According to ML-DFT-HSE06, B1 F7 Se1 in R3 has a predicted band gap of 7.4 eV.